Approximate values from a learned model for materials that may not exist (not first-principles results).

compound, functional, remark, electron barrier [eV]
scandium monosulfide (100) contact on Cu2HgGeS4(110), ML-r2SCAN+rVV10 with HSE06 band edges, this method failed a lab check, 0.34
molybdenum(110) contact on cubic germanium telluride (100), ML-r2SCAN+rVV10 with HSE06 band edges, this method failed a lab check, 0.32
"PtSn(10-11) contact on beryllium aluminate (100), coincidence cell 3", ML-r2SCAN+rVV10 with HSE06 band edges, this method failed a lab check, 5.19
gold(111) contact on hexagonal gallium nitride (10-10), ML-r2SCAN+rVV10 with HSE06 band edges, this method failed a lab check, 1.51
scandium trialuminide (110) contact on lead selenide (100), ML-r2SCAN+rVV10 with HSE06 band edges, this method failed a lab check, -0.28
nickel monosilicide (111) contact on CaPdF6(01-12), ML-r2SCAN+rVV10 with HSE06 band edges, this method failed a lab check, 0.99
Y3Ge5(001) contact on magnesium oxide (100), ML-r2SCAN+rVV10 with HSE06 band edges, this method failed a lab check, 3.25
P4/mmm MnIr(101) on R-3m B(01-12), ML-r2SCAN+rVV10 with HSE06 band edges, this method failed a lab check, 1.51
C2/c Ta6S(10-1) on Ama2 Sr2GeSe4(100), ML-r2SCAN+rVV10 with HSE06 band edges, this method failed a lab check, 0.63
lanthanum tristannide (111) contact on rhombohedral germanium telluride (11-20), ML-r2SCAN+rVV10 with HSE06 band edges, this method failed a lab check, 0.47
diiron boride (001) contact on thorium(IV) phosphide (110), ML-r2SCAN+rVV10 with HSE06 band edges, this method failed a lab check, -0.23
"tin(110) contact on bismuth indate (010), coincidence cell 3", ML-r2SCAN+rVV10 with HSE06 band edges, this method failed a lab check, 1.43